Hf5CuBi3 [P63/mcm]
functional: ML-r²SCAN
interband ε2 (0.5 eV): 53

TcPdGa2 [P-3m1]
functional: ML-r²SCAN
volume: 14.8 Å³/atom

In2TeS5 [P-1], (001) surface, from the bulk band edges
functional: ML-r²SCAN+rVV10
electron affinity: 4.50 eV

trigonal ordered Ba0.5Ca0.5AgSb(10-10) surface [#164]
functional: ML-r²SCAN+rVV10
tensile surface stress averaged over directions: -0.13 N/m

trigonal Hg2CaP2 [#156]
functional: ML-r²SCAN
elastic constant (C11): 112 GPa

CuSmS2 [R-3m]
functional: ML-r²SCAN+rVV10 and r²SCAN
hole Frohlich coupling: 1.24

Sc4Al8ZnPd3 [C2]
functional: ML-r²SCAN
interband ε2 (1.25 eV): 33.0

rhombohedral LiC8 [#166]
functional: ML-r²SCAN
interband ε2 (1 eV): 1.90

orthorhombic ZrNaRbSe3 [#63]
functional: ML-r²SCAN+rVV10
hole mass (along c): 0.44 m_e

monoclinic In2MgCl8 [#6]
functional: ML-r²SCAN+rVV10
distance to the next valence band: 0.004 eV

Sr2In2Ge3 [C2/m]
functional: ML-r²SCAN
sunlight absorbed by an opaque piece: 49.6 %

tetragonal SnTiCo2 [#123]
functional: ML-r²SCAN
daylight through a 10 nm film: 16.0 %

tetragonal FeZn2TlAlNaF12 [#81]
functional: ML-r²SCAN
density: 4.66 g/cm³

C11H15N5O [P-1]
functional: ML-r²SCAN with spin–orbit coupling
r2SCAN gap with the coupling: 3.28 eV

rhombohedral Sc7O3N4 [#160]
functional: ML-r²SCAN
Young's modulus: 336 GPa

Pm-3m MgPd(100) on a Fd-3m C(100) substrate
functional: ML-r²SCAN+rVV10
interface dipole: -1.79 eV

orthorhombic Y3Pr5O12 [#24]
functional: ML-r²SCAN
largest clamped film e31f: 0.037 C/m²

rhombohedral Pd5Ge3 [#166]
functional: ML-r²SCAN
elastic constant (C33): 195 GPa

trigonal PtRh5Co4 [#164]
functional: ML-r²SCAN
interband ε2 (3 eV): 15.7

trigonal In2Pd2LaBa [#164]
functional: ML-r²SCAN
formation energy with spin-orbit coupling: -0.72 eV/atom

triclinic C8H24Fe5N34 [#2]
functional: ML-r²SCAN+rVV10
elastic constant (C13): 17 GPa

InGaP2(001) contacted by PdBi2
functional: ML-r²SCAN with HSE06 band edges
remark: this method failed a lab check
hole barrier: 0.77 eV

monoclinic AlNdCa2Se5 [#4], evaluated at temperature T = 300 K
functional: ML-r²SCAN
median free path (heat carriers): 7.2 nm

monoclinic GaNi3Ba2 [#15]
functional: ML-r²SCAN
reflectance (dip in reflectance): 46.5 %